crystal, symmetry, theory, remark, magnetic moment per atom [μB per atom]
Mg2Co3Sn, "P63/mmc, #194", ML-GGA-PBEsol, -, 0.283
Pd6In5As, Immm, ML-r²SCAN, -, 0.000
UCoSn2, "P21/m, #11", ML-r²SCAN, -, 0.001
Sr2PrAsS2, "I4/mmm, #139", ML-r2SCAN+rVV10, 4f moments left out, 0.000
MgMn4Ga4Si4, "I4/mmm, #139", ML-r²SCAN, -, 0.001
CsF2Cl, "P63/mmc, #194", ML-HSE06+D3, -, 0.000
CuNiO2, "Cmme, #67", ML-r2SCAN+U, -, 0.000
CuCa2ZnS4, "I-4, #82", ML-HSE, -, 0.001
Ti2Sb3Te, "P4mm, #99", ML-r2SCAN+rVV10, -, 0.000
K3CuF7, "Cm, #8", ML-r²SCAN, -, 0.065
Na2BeGeO4, "C2221, #20", ML-r2SCAN+rVV10, -, 0.000
Si3IrPdSr3, "P-6, #174", ML-r²SCAN, -, 0.000